Estimated by a model fitted to DFT

Fd-3m ZnAl2S4(110) on P4/nmm BiOBr(001); ML-predicted r2SCAN+rVV10; work per unit area to separate the interface into two free surfaces 0.2 J m⁻²
Bi(01-12) (R-3m) on NbN(10-10) (P-6m2); ML-predicted r2SCAN+rVV10; work per unit area to separate the interface into two free surfaces 0.8 J m⁻²
Ag(100) (Fm-3m) on NbP(101) (I4_1md); ML-predicted r2SCAN+rVV10; work per unit area to separate the interface into two free surfaces 2.2 J m⁻²
SiTe2(0001) (P-3m1) on TaB(111) (Cmcm); ML-predicted r2SCAN+rVV10; work per unit area to separate the interface into two free surfaces 1.8 J m⁻²